ML-HSE06 hybrid DFT gives Se$_{0.41}$As$_{0.36}$Te$_{0.15}$Ge$_{0.08}$ glass (remark: a learned potential made the glass) an estimated gap without tail states of 1.92 eV.
ML-r2SCAN meta-GGA gives cubic YZn$_{2}$InSiAu (I$\bar{4}$3m) a bulk modulus of 88 GPa.
ML-r2SCAN meta-GGA gives the (010) facet of monoclinic barium lanthanum fluoride BaLaF$_{5}$ (P2$_{1}$/c) (from the bulk band edges) an ionization energy of 8.38 eV.
ML-r2SCAN meta-GGA predicts that VCoNi2 (Amm2) has a bulk modulus of 220 GPa.
ML-r2SCAN+rVV10 gives rhombohedral InF$_{3}$(0001) on TiO$_{2}$(101) [P4$_{2}$/mnm] (remark: this method failed a lab check) a work of separation of 1.30 J/m².
ML-r2SCAN meta-GGA gives monoclinic AgCuSn$_{4}$ intermetallic (P2/m) a formation energy of 0.12 eV/atom.
ML-r2SCAN+rVV10 with HSE06 band edges gives Si on P's site in MgP2 (P21/c) (in the growth that favours it most) (remark: further charges may be stable) a formation energy with Fermi level in mid gap of 1.89 eV.
ML-r2SCAN meta-GGA predicts that a pair of As_Pd and Pd_As antisite defects in monoclinic palladium arsenide Pd$_{4}$As$_{3}$ (Cm) (charge: 0) has an energy to exchange two nearby atoms of 1.74 eV.
ML-r2SCAN meta-GGA gives the (201) facet of orthorhombic magnesium cadmium selenide Mg$_{17}$Cd$_{15}$Se$_{16}$ (Cmm2) a surface energy of 0.45 J/m2.
ML-r2SCAN meta-GGA gives glassy Cu$_{0.66}$Ti$_{0.27}$Mo$_{0.07}$ (remark: a learned potential made the glass) a formation energy of 0.04 eV/atom.
ML-r2SCAN meta-GGA predicts that Ge$_{0.37}$Si$_{0.35}$B$_{0.28}$O$_{1.86}$ glass (remark: a learned potential made the glass) has a static dielectric constant of 4.39.
ML-r2SCAN meta-GGA gives a neutral oxygen monovacancy in rhombohedral magnesium scandium aluminum oxide Mg$_{2}$ScAlO$_{5}$ (R3m) (oxygen-rich environment) a formation energy of 6.75 eV.
ML-r2SCAN meta-GGA predicts that cubic TiFeRuAl intermetallic (F$\bar{4}$3m) has an estimated band gap of 0.00 eV.
ML-r2SCAN+U gives triclinic MgAuV(PO$_{4}$)$_{2}$F$_{2}$ (P$\bar{1}$) (remark: without LO-TO splitting) a highest zone-center phonon frequency of 1157 cm-1.
ML-r2SCAN+rVV10 gives rhombohedral AgTeO$_{3}$ (R3) a mean lattice thermal conductivity with one isotope of each element at 300 K by the Boltzmann equation in r2SCAN of 1.07 W/(m K).
ML-r2SCAN with HSE06 band edges gives CaSi on BAs(001) (remark: this method failed a lab check) an electron barrier of 1.20 eV.
ML-r2SCAN with HSE06's shift gives Hf$_{0.78}$Y$_{0.16}$Zr$_{0.06}$O$_{1.92}$ glass (remark: a learned potential made the glass; this method failed a lab check) an estimated Tauc gap of 5.43 eV.
ML-r2SCAN+U predicts that NbIn6MoO12 (I4/mmm) has a bulk modulus of 167 GPa.
ML-r2SCAN+rVV10 predicts that Zr$_{0.48}$La$_{0.39}$Ta$_{0.13}$O$_{1.87}$ glass (remark: a learned potential made the glass) has a Young's modulus of 106 GPa.
ML-r2SCAN meta-GGA predicts that the (211) facet of orthorhombic Ti$_{4}$CuGa$_{7}$Sn$_{4}$ intermetallic (Immm) has a surface energy of 0.96 J/m2.
ML-HSE06 + SOC predicts that the In$_{0.75}$Ga$_{0.25}$As/Al$_{0.0625}$Ga$_{0.9375}$Sb interface grown on AlSb(110) (remark: this method failed a lab check) has a hole barrier from the first layer into the second of -0.45 eV.
ML-r2SCAN+U predicts that the (100) facet of orthorhombic BaMnO(BO$_{3}$) (Pnma) (from the bulk band edges) has an ionization energy of 5.44 eV.
ML-r2SCAN+rVV10 predicts that the (100) facet of tetragonal barium yttrium oxide Ba$_{2}$YO$_{3}$ (I4mm) has a surface energy of 0.56 J/m2.
ML-r2SCAN meta-GGA gives Mn6In3Ni6Pd4Au2 (Fmmm) an estimated band gap of 0.00 eV.